Estimates, from a fitted model

Columns: ML-estimated atomic volume Ω [Å³]; ML-estimated Debye temperature Θ_D [K]; ML-estimated compression modulus [gigapascals]; ML-estimated thermal conductivity [W/(m K)]; ML-estimated Young's modulus [GPa]
K5C4IN2O (P-1) is 23.0 217 19.7 1.05 24.2
Y2B6H6S15 is 18.72 273 21.2 2.12 31.3
Cs2Ba9AlH3Cl4F2 is 33.6 153 20.5 0.54 25.2
CoI3O2 is 24.6 170 25.5 1.99 37.7
Li2MoK4O6 is 16.25 313 37.7 1.34 43.0
ErAsO4 is 12.83 440 144 9.2 160
RbHgSI is 35.2 109 15.8 0.431 18.4
Ho4HS6 is 20.0 279 83 1.52 101
PrPt2P2 is 17.04 274 148 15.2 162
HfGa6H5Br2 is 17.63 218 28.8 1.75 41.3
K6Ta7AgSe3O18 is 16.22 332 99 1.82 130
Na4SiN6 is 13.45 436 45.6 2.58 61
K4MgTe3O12 is 14.03 385 73 2.49 101
La6Ge3Br5 is 31.7 206 37.5 1.15 49.2
monoclinic Sr4CrN4O (P2_1/m) is 16.96 332 76 2.05 98
InCs2 is 60.7 74.4 6.0 1.34 7.0
CeS2O8 is 13.65 307 36.0 2.67 50
Y6BrN3O4 is 16.20 415 118 3.72 155
InBi2BrO4 is 16.81 268 75 1.70 90
Sr2CoGe2S6O is 22.7 279 50 1.17 57
Ho6In23Rh12 is 19.94 258 110 18.7 125
YGa2Ir is 18.23 266 116 14.3 124
LiTlVHO3 is 12.75 276 43.3 1.39 57
In0.9AgSn0.1O2 is 14.42 293 128 3.52 92
K3Nb2AsS11 is 24.8 223 19.7 1.07 28.3
Rb2V3GaCo2O12 is 14.47 367 60 1.88 77
YAsW2O9 is 13.45 331 81 1.88 97
Cs3AgF5 is 22.9 157 24.9 0.92 24.1
Sm3Co28.25Fe0.75P4B10 is 10.66 459 203 6.0 238
Cs2AgSbSe4 is 35.2 129 15.7 0.444 19.6
GaCrH38Mo6O40 is 10.05 341 25.1 1.70 33.2
Sm2Al4Si2Pt is 19.40 358 99 16.9 130